Calculated results with some random noise added

Formula; Space group; System; Theory; Remark; Result
ZnS; F-43m; Au migration by the interstitial mechanism, zinc-blende, charge +1; approximate DFT (r2SCAN); -; E_m (3D) 0.64 eV
Si; Fd-3m; Se migration by the vacancy mechanism, diamond-cubic, on Si's site, paired with a vacancy of Si, charge +1, unpaired electrons: 1; approximate DFT (r2SCAN); The lowest form's or the saddle's largest moves, in the smaller cell and then in HSE06, add up to over 0.8 Å, so HSE06's value is less sure; E_m (3D) 2.05 eV
rutile GeO2; -; germanium-vacancy-assisted migration of germanium-site titanium, -4 charge state; approximate DFT (r2SCAN); -; E_m along [0 0 1] 3.61 eV
GaP; F-43m; Ta migration by the interstitial mechanism, zinc-blende, charge +2, unpaired electrons: 3; approximate DFT (r2SCAN); "If the spin changes on the way, to 1 unpaired electrons, the barrier in r2SCAN could be as low as 1.89 eV; If the spin changes on the way, to 1 unpaired electrons, the barrier in HSE06 could be as low as 2.06 eV"; E_m (3D) 1.66 eV
zinc-blende CdTe; -; interstitial indium diffusion, +3 charge state; approximate DFT (r2SCAN); In r2SCAN a form with the displaced host atom further from the guest, or the host further rearranged, lies up to 0.6 eV below the lowest compact form; E_m (3D) 1.05 eV
wurtzite BeO; -; interstitial titanium diffusion, +2 charge state, unpaired electrons: 2; approximate DFT (r2SCAN); -; 2D migration barrier in the (0 0 1) plane 0.98 eV
orthorhombic N2OSi2; -; interstitial silver diffusion, +1 charge state; approximate hybrid DFT (HSE06); -; E_m along [0 0 1] 0.7 eV
SiC; F-43m; Mo migration by the interstitial mechanism, 3C, charge 0; approximate DFT (r2SCAN); -; E_m (3D) 2.27 eV
wurtzite OZn; -; interstitial copper diffusion, +1 charge state; approximate DFT (r2SCAN); -; 2D migration barrier in the (0 0 1) plane 0.39 eV